Rough figures, taken from calculations and perturbed at random

monoclinic zirconium oxide, complex formed by zirconium-site gallium and an oxygen-site vacancy / approximate HSE06 / transition level above valence band (+2/+1): 0.85 eV
fcc nickel, nickel-vacancy-assisted migration of nickel-site copper / approximate r2SCAN / migration barrier (in all three dimensions): 1.23 eV
4H-carborundum in P63mc, complex formed by silicon-site germanium and oxygen at an interstitial site / approximate HSE06 / binding energy (positive if they attract) (Ge_Si(0) + O_i(+1) → Ge_Si–O_i(+1)): 0.17 eV
zinc-blende aluminium arsenide, complex formed by arsenic-site oxygen and an arsenic-site vacancy / approximate HSE06 (remark: the host may rearrange around O_As–v_As(+1); the host may rearrange around O_As–v_As(0); O_As–v_As can rearrange into a lower defect) / transition level above valence band (+1/0): 0.32 eV
wurtzite BeO in P63mc, Li on Be's site next to Li on Be's site / approximate HSE06 / transition level above valence band (0/-1): 0.37 eV
diamond cubic Si in Fd-3m, interstitial C next to interstitial F / approximate HSE06 (remark: at or just beyond a band edge in HSE06) / transition level above valence band (+2/0): 0.25 eV
zinc-blende InP in F-43m, Se on P's site next to a vacancy of P / approximate HSE06 / binding energy (positive if they attract) (Se_P(+1) + v_P(+1) → Se_P–v_P(+2)): -0.19 eV
rutile stannic oxide, complex formed by tin-site gallium and tin-site niobium / approximate HSE06 / binding energy (positive if they attract) (between neutral defects): 2.81 eV
wurtzite zinc(II) oxide, complex formed by zinc-site silicon and a zinc-site vacancy / approximate HSE06 / binding energy (positive if they attract) (Si_Zn(+2) + v_Zn(-1) → Si_Zn–v_Zn(+1)): 1.67 eV
β-Ga2O3 in C2/m, vacancy of O next to interstitial H / approximate HSE06 (remark: the atom fills the vacancy; at or just beyond a band edge in HSE06) / transition level above valence band (+1/-1): 4.57 eV
anatase (titania), complex formed by oxygen-site nitrogen and titanium-site yttrium / approximate HSE06 / transition level above valence band (+1/-2): 2.71 eV
beta-trisilicon tetranitride, complex formed by silicon-site aluminum and silicon-site boron / approximate HSE06 (remark: the host may rearrange around Al_Si–B_Si(+1)) / binding energy (positive if they attract) (Al_Si(0) + B_Si(0) + h⁺ → Al_Si–B_Si(+1)): 0.73 eV
alpha-Al2O3 in R-3c, Si on Al's site next to a vacancy of Al / approximate HSE06 (remark: Si_Al–v_Al(-4) may not be converged; Si_Al–v_Al can rearrange into a lower defect; some electrons of Si_Al(-3) may be the host's own; v_Al can rearrange into a lower defect) / binding energy (positive if they attract) (Fermi level at the conduction band's bottom): -1.08 eV
boron nitride (BN) in F-43m, complex formed by nitrogen-site oxygen and boron-site silicon / approximate HSE06 / binding energy (positive if they attract) (O_N(-1) + Si_B(+1) → O_N–Si_B(0)): 1.78 eV
hafnium zirconate (HfZrO4) in Pc, complex formed by oxygen-site fluorine and oxygen-site nitrogen, ordered arrangement of the alloy atoms / approximate HSE06 / transition level above valence band (-1/-2): 5.62 eV
bulk 2H-tungsten disulphide, cobalt interstitial migration, +1 charge state, unpaired electrons: 2 / approximate r2SCAN / migration barrier (within the (0 0 1) plane): 0.62 eV